Compound  Symmetry  System  Method  Remark  Result
CaLa2Se4  I-42d  -  ML-r2SCAN+rVV10  -  lattice contribution to the thermal conductivity at 300 K (directional average, single isotope per element, r2SCAN + BTE) 1.51 W/(m K)
Ti3Ni4Bi2Sb2  I-42m  at 300 K  ML-r²SCAN  -  lattice thermal conductivity κ_pure of isotopically pure material 8.4 W/(m K)
amorphous Si58Ni30Zr12 oxynitride with 13% N  -  -  ML-r²SCAN  a learned potential made the glass  static relative permittivity 7.7
NbAg5Ge3  Pnma  -  ML-r2SCAN, quasi-harmonic to first order  -  r²SCAN orientation-averaged coefficient of linear thermal expansion at 300 K 17.7 ppm/°C
Tb3Sc3Te3AuS6  P-31m  (10-12)-oriented surface  ML-r²SCAN  -  vacuum work function 4.29 eV
Zr2Cu2Te  P1  -  ML-r²SCAN  -  estimated energy gap 0.00 eV
Sr2CdO2I2  P1  -  ML-HSE06  -  ε_∞ 3.87
strontium iodate (Sr(IO3)2)  C2/c  T = 300 K  ML-r²SCAN  -  lattice thermal conductivity κ_pure of isotopically pure material 1.45 W/(m K)
SrLi8O2  P-3m1  (10-10)-oriented surface  ML-r²SCAN  -  specific surface energy 0.44 J/m2
Hf15SnO32  P1  -  ML-r²SCAN  -  electron band mass 3.0 m_0
UReO6  R-3  -  ML-r2SCAN+rVV10  -  estimated energy gap 0.00 eV
Y2MgTe4  P6_3mc  -  ML-r2SCAN+rVV10  -  electron band mass 0.53 m_0